Machine-learning estimates, not calculations

ML-r²SCAN+rVV10 gives tetragonal ZrO2(100) grown on rhombohedral NaLuS2(10-14) a work of separation of 0.85 J/m^2.

ML-r²SCAN+rVV10 predicts that hexagonal Er(0001) grown on hexagonal ZrNi3(10-11) has a work of separation of 4.15 J/m^2.

ML-r²SCAN+rVV10 predicts that cubic TmIn3(100) grown on cubic CoSi(111) has a work of separation of 3.08 J/m^2.

ML-r²SCAN+rVV10 predicts that rhombohedral NaInS2(10-11) grown on rhombohedral YOF(01-12) has a work of separation of 0.59 J/m^2.

ML-r²SCAN+rVV10 gives Ta(110) on B-ended Ta2B(001) (CuAl2 structure) (remark: this method has passed no lab check, and failed one on pairs that react) a work of separation of 5.44 J/m^2.

ML-r²SCAN+rVV10 predicts that rhombohedral Bi(0001) grown on tetragonal CoGa3(111) has a work of separation of 0.82 J/m^2.

ML-r²SCAN+rVV10 gives C2/m Ni3Sn4(001) on Pm-3m Mg3NF3(100) (remark: this method failed a lab check: work of separation) a work of separation of 1 J/m^2.

ML-r²SCAN+rVV10 gives tetragonal CuAl2(211) grown on cubic ScNiBi(110) (remark: this method failed a lab check: work of separation) a work of separation of 2.04 J/m^2.

ML-r²SCAN+rVV10 predicts that P41212 TeO2(101) on I41/amd ScVO4(110) has a work of separation of 0.59 J/m^2.

ML-r²SCAN+rVV10 predicts that P63/mmc InGaO3(11-20) on Pm-3m KMgH3(110) has a work of separation of 1.69 J/m^2.

ML-r²SCAN+rVV10 gives tetragonal MnIr(112) grown on SiC(110) (F-43m) (remark: this method failed a lab check: work of separation) a work of separation of 3.4 J/m^2.

ML-r²SCAN+rVV10 gives cubic Co2MnSi(111) grown on cubic GaP(111)B (remark: this method failed a lab check: work of separation) a work of separation of 3.21 J/m^2.

ML-r²SCAN+rVV10 predicts that tetragonal CaWO4(001) grown on tetragonal Zr3GeO8(001) has a work of separation of 2.2 J/m^2.

ML-r²SCAN+rVV10 gives C2/c BiVO4(010) on R-3m Cs2O(0001) a work of separation of 0.62 J/m^2.

ML-r²SCAN+rVV10 predicts that a Co(0001) coating on HfN(001) (remark: this method has passed no lab check, and failed one on pairs that react) has a work of separation of 3.33 J/m^2.

ML-r²SCAN+rVV10 predicts that Pm-3m VIr3(100) on C2/c BiO2(100) (remark: this method failed a lab check: work of separation) has a work of separation of 3.95 J/m^2.

ML-r²SCAN+rVV10 gives orthorhombic Sr2Nb2O7(010) grown on trigonal BaMg2As2(0001) a work of separation of 0.99 J/m^2.

ML-r²SCAN+rVV10 predicts that cubic PbTe(100) grown on rhombohedral MgPSe3(0001) has a work of separation of 0.28 J/m^2.

ML-r²SCAN+rVV10 gives tetragonal Mo2N(001) grown on cubic PbTiO3(110) (remark: this method failed a lab check: work of separation) a work of separation of 1.99 J/m^2.

ML-r²SCAN+rVV10 predicts that hexagonal MoS2(0001) grown on orthorhombic Ta3N5(110) has a work of separation of 0.37 J/m^2.

ML-r²SCAN+rVV10 predicts that tetragonal TiAl(001) grown on cubic HoTl(110) has a work of separation of 3.01 J/m^2.

ML-r²SCAN+rVV10 gives hexagonal YSi2(10-11) grown on monoclinic MoO2(010) a work of separation of 1.52 J/m^2.

ML-r²SCAN+rVV10 predicts that cubic HfB12(100) grown on cubic LiBr(100) (remark: this method failed a lab check: work of separation) has a work of separation of 0.64 J/m^2.

ML-r²SCAN+rVV10 gives I41md TaP(001) on I4/m Nb21S8(100) a work of separation of 4.49 J/m^2.

ML-r²SCAN+rVV10 predicts that tetragonal TiAl3(001) grown on orthorhombic V2MoO8(010) (remark: this method failed a lab check: work of separation) has a work of separation of 3.31 J/m^2.

ML-r²SCAN+rVV10 predicts that cubic AuZn(100) grown on trigonal Pr2O2S(01-11) (remark: this method failed a lab check: work of separation) has a work of separation of 0.97 J/m^2.

ML-r²SCAN+rVV10 gives tetragonal HfSiS(001) grown on cubic TlCl(100) (remark: this method failed a lab check: work of separation) a work of separation of 0.23 J/m^2.

ML-r²SCAN+rVV10 gives orthorhombic Ca3GeO(011) grown on trigonal La2O3(0001) a work of separation of 1.65 J/m^2.

ML-r²SCAN+rVV10 predicts that orthorhombic Cu3Ge(001) grown on tetragonal SrZnF4(101) (remark: this method failed a lab check: work of separation) has a work of separation of 0.73 J/m^2.

ML-r²SCAN+rVV10 predicts that I41/amd Sn(110) on Fd-3m Ge(100) (remark: this method failed a lab check: work of separation) has a work of separation of 1.42 J/m^2.

ML-r²SCAN+rVV10 gives orthorhombic Ir2Si(001) grown on tetragonal TaP(001) a work of separation of 5.03 J/m^2.

ML-r²SCAN+rVV10 predicts that Pnma LaFeO3(100) on I-42d ZnSiAs2(110) has a work of separation of 1.54 J/m^2.